Output of a DFT surrogate for materials that may not exist (not calculations).

the interface of In₀.₀₆₂₅Al₀.₁₂₅Ga₀.₈₁₂₅As with Al₀.₃₇₅Ga₀.₆₂₅As₀.₃₇₅P₀.₆₂₅ (substrate: In₀.₃₁₂₅Ga₀.₆₈₇₅As(001)) was studied in ML-HSE06+SOC, where its predicted bandgap of the second layer equals 1.48 eV.